Estimated by a model fitted to DFT

* cubic ZnS(111)B grown on cubic CaF₂(111): ML-predicted r2SCAN+rVV10 work of separation 0.5 J/m²
* tetragonal HfH₂(101) grown on monoclinic Pt₅Se₄(001): ML-predicted r2SCAN+rVV10 work of separation 1.8 J/m²
* Pbam Y4C5(010) on I41/amd CaCrO4(100): ML-predicted r2SCAN+rVV10 (remark: this method failed a lab check: work of separation) work of separation 2.9 J/m²
* P4/nmm AgLaOS(001) on I4/mmm SnF4(001): ML-predicted r2SCAN+rVV10 work of separation 0.5 J/m²
* tetragonal TiAl₃(001) grown on cubic Ti₃AlC(100): ML-predicted r2SCAN+rVV10 work of separation 3.5 J/m²
* Pmc21 InGaN2(100) [wurtzite (11-20)] on P41212 MgAs4(100): ML-predicted r2SCAN+rVV10 work of separation 1.1 J/m²
* cubic LaP(100) grown on cubic C(110): ML-predicted r2SCAN+rVV10 work of separation 1.9 J/m²
* hexagonal TaS₂(0001) grown on tetragonal Sr₃Ti₂O₇(001): ML-predicted r2SCAN+rVV10 (remark: this method failed a lab check: work of separation) work of separation 0.6 J/m²
* Pm-3m PrMg(100) on I-4 Zr3Te(100): ML-predicted r2SCAN+rVV10 work of separation 2.1 J/m²
* cubic Nb₃Sn(110) grown on hexagonal Ti₃AlC₂(0001): ML-predicted r2SCAN+rVV10 work of separation 4 J/m²
* Ga(010) on a C49-type TiSi₂(111) substrate: ML-predicted r2SCAN+rVV10 (remark: this method has passed no lab check, and failed one on pairs that react) work of separation 1.8 J/m²
* cubic BAs(110) grown on monoclinic Nb₂O₅(100): ML-predicted r2SCAN+rVV10 work of separation 1.3 J/m²
* cubic TbAs(100) grown on tetragonal TiAl₃(001): ML-predicted r2SCAN+rVV10 work of separation 1.9 J/m²
* monoclinic Pd₅B₂(201) grown on hexagonal Ru(0001): ML-predicted r2SCAN+rVV10 work of separation 3.8 J/m²
* P42/mnm RuO2(100) on F-43m Li2AgSb(100): ML-predicted r2SCAN+rVV10 (remark: this method failed a lab check: work of separation) work of separation 1.8 J/m²
* TiSi₂(010) (Cmcm) grown on cubic V(110): ML-predicted r2SCAN+rVV10 work of separation 5.1 J/m²
* tetragonal NbP(103) grown on orthorhombic SrSi₆N₈(010): ML-predicted r2SCAN+rVV10 (remark: this method failed a lab check: work of separation) work of separation 1.5 J/m²
* cubic CaS(100) grown on orthorhombic InBr(010): ML-predicted r2SCAN+rVV10 work of separation 0.4 J/m²
* hexagonal Pt₂B(0001) grown on cubic YIr₂(110): ML-predicted r2SCAN+rVV10 work of separation 3.7 J/m²
* tetragonal FePt(001) grown on cubic KTaO₃(100): ML-predicted r2SCAN+rVV10 (remark: this method failed a lab check: work of separation) work of separation 0.2 J/m²
* Cmcm CaAg(001) on Pm-3m ScAl3(111): ML-predicted r2SCAN+rVV10 work of separation 1.7 J/m²
* Fm-3m Cu(100) on Pa-3 FeS2(100): ML-predicted r2SCAN+rVV10 (remark: this method failed a lab check: work of separation) work of separation 1.8 J/m²
* trigonal SrMg₂Bi₂(0001) grown on tetragonal Ba₂ZnN₂(101): ML-predicted r2SCAN+rVV10 work of separation 1 J/m²
* hexagonal NbGe₂(101̄0) grown on rhombohedral AlF₃(101̄4): ML-predicted r2SCAN+rVV10 (remark: this method failed a lab check: work of separation) work of separation 1.1 J/m²
* tetragonal Hf₃Te₂(001) grown on hexagonal Co(0001): ML-predicted r2SCAN+rVV10 work of separation 1 J/m²
* W(110) (Im3̄m) grown on cubic Cu₃NbSe₄(100): ML-predicted r2SCAN+rVV10 (remark: this method failed a lab check: work of separation) work of separation 1.8 J/m²
* rhombohedral Al₂O₃(0001) grown on rhombohedral BaSnF₆(112̄0): ML-predicted r2SCAN+rVV10 work of separation 0.7 J/m²
* P63/mmc Ti(10-10) on I4/mmm Y2BiO2(101): ML-predicted r2SCAN+rVV10 work of separation 2.7 J/m²
* Fm-3m YH2(111) on Fm-3m Ir2P(110): ML-predicted r2SCAN+rVV10 work of separation 2.7 J/m²
* Fddd TiSi2(001) on Im-3m Fe(111): ML-predicted r2SCAN+rVV10 work of separation 4.3 J/m²
* rhombohedral Y₂C(101̄4) grown on tetragonal Pd₄Se(001): ML-predicted r2SCAN+rVV10 work of separation 3.9 J/m²
* orthorhombic LaRh(010) grown on orthorhombic Au₂O₃(110): ML-predicted r2SCAN+rVV10 (remark: this method failed a lab check: work of separation) work of separation 5.6 J/m²